Formula, Symmetry, Case, Functional, Remark, Result
BaPtCuAl5, #44, "neutral Pt vacancy, Pt-rich chemical potentials", ML-r2SCAN, -, formation energy 4.1 eV
ZrAu2AsP, #6, -, ML-HSE06, -, estimated band gap 0.0 eV
PdTe2 in contact with AlN(0001), -, -, ML-r2SCAN, -, interface energy 1.9 J/m²
Ti2V3Mo4, #164, -, ML-r2SCAN, -, shear modulus 48 GPa
Cu2MnSi(100) surface, #216, -, ML-r2SCAN, -, work function 4.3 eV
TiTa3Se6, #182, -, ML-r²SCAN+rVV10, -, formation energy -1.1 eV per atom
(H3O)Bi(H5O2)F5·2H2O(011) surface, #7, from the bulk band edges, ML-HSE06, -, ionization potential 8.4 eV
Mg2TiO4, Fd-3m, at 300 K, ML-r2SCAN, -, isotopically pure lattice thermal conductivity 29 W/(m K)
Cs2LiAu3(CN)6, #2, -, ML-r2SCAN, -, static dielectric constant 5.4
Ir6BeGa4Ag, P4mm, (112) surface, ML-LDA, -, surface energy 2.0 J/m²
cubic HfO2(110) with a Zr3GeO8(001) overlayer, -, -, ML-r²SCAN+rVV10 with HSE06 band edges, -, valence offset (film less substrate) -0.7 eV
LaCu2(0001)/As2Te3(201) stack, -, -, ML-r²SCAN+rVV10 with HSE06 band edges, this method failed a lab check, electron barrier 0.1 eV
Mn2Zn2Cd6FeRu, #123, -, ML-r2SCAN, -, plasma frequency 3.8 eV
Li2Si2O5·10H2O, #5, interstitial Li, ML-DD-RSH-CAM, further charges may be stable, transition level above valence band (0/-1) 8.8 eV
AgSrBS3(001) surface, #62, from the bulk band edges, ML-r2SCAN, -, ionization potential 5.6 eV
Ba5Al6Ta4O24, C2, -, ML-HSE06, -, estimated band gap 5.4 eV